These calculated values have been blurred a little, so none is exact.

When the cubic Au(111)/hexagonal C(0001) interface is treated with approximate r2SCAN+rVV10, the work of separation is 0.4 J/m².
Property: segregation energy from the bulk; system: an atom of boron inserted among 1 Ti and 3 Si neighbours in a void of the amorphous Ti0.50Si0.50 contact film on Si (sample no. 1, site no. 3); approximate r2SCAN (VASP, relaxed) value: -0.52 eV.
The short answer is that the approximate r2SCAN+rVV10 with HSE06 band edges conduction offset (film less substrate) for orthorhombic Sr2SnS4(010)/HfO2(110) (Pca21) is -1.40 eV.
We report the approximate r²SCAN top of the highest hop in which the guest moves for migration of the F_O–V_O pair in α-quartz GeO2 (P3121, #152, +1 charge state) as 2.51 eV.
For Sr on Hf's site next to Ti on Hf's site in HfZrO4 (Pc, an ordered alloy) (remark: the host may rearrange around Sr_Hf–Ti_Hf(0)), the transition level above valence band (0/-2) at the approximate r²SCAN level of theory is 1.25 eV.
Estimated electron barrier from the lower sheet into the upper for monolayer MoS2 stacked on monolayer MgPSe3 (approximate r2SCAN+rVV10 with HSE06 band edges): -1.0 eV.
The transition level below conduction band (+1/0) for the antimony–vacancy complex (Sb_Si–V_Ge) in zinc-blende Si0.5Ge0.5 (F-43m, #216, ordered alloy) (remark: Sb_Si–v_Ge(+1) can rearrange into a lower defect; Sb_Si–v_Ge(0) can rearrange into a lower defect; Sb_Si–v_Ge can rearrange into a lower defect; at or just beyond a band edge in HSE06), according to approximate HSE, is about 1.2 eV.
The short answer is that the approximate HSE metastable transition level below conduction band (-1/-2) for the hafnium–nitrogen complex (Hf_Al–N_i) in w-AlN is about 2.13 eV.
Evaluating the segregation energy per defect for a Σ7(123) grain boundary in Mo (structure 2) with C at interstitial site 1 with approximate r²SCAN gives about -2.16 eV.
The approximate HSE result for the transition level below conduction band (0/-1) of the gallium–vacancy complex (Ga_Sb–V_Sb) in zinc-blende GaSb (remark: Ga_Sb–v_Sb(0) may not be converged; Ga_Sb–v_Sb can rearrange into a lower defect) is about 0.69 eV.
Approximate r²SCAN predicts the free energy of segregation to grain boundaries for Cl in the Ti matrix (T = 800 K) to be about -0.3 eV.
When Sb in place of Ge or Si at the interface of Si0.5Ge0.5 on Ge(001) (1.55×10¹⁴ per cm²) (remark: the alloy is an ordered stand-in) is treated with approximate HSE, the partition energy (inside Si0.5Ge0.5 less inside Ge) is about -0.2 eV.
As for the oxygen–phosphorus complex (O_C–P_Si) in 3C-CSi, the transition level above valence band (+2/+1) with approximate r²SCAN comes out at about 0.79 eV.
Modelling the interface of Ge on Si0.25Ge0.75(001) (remark: the alloy is an ordered stand-in) with approximate r²SCAN, one finds that the conduction band offset (Ge less Si0.25Ge0.75) is -0.1 eV.
With the approximate r2SCAN+rVV10 with HSE06 band edges functional, the electron barrier from the lower sheet into the upper for LaOBr on phosphorene works out to 1.74 eV.
The approximate r2SCAN with HSE06 band edges result for the electron barrier of a Ni2Si contact to ZnTe(001) (remark: this method failed a lab check: a barrier's change between two contacts on one III–V crystal; this method failed a lab check: a barrier's change between two nitrides or other such compounds on Si or Ge) is about 1.62 eV.
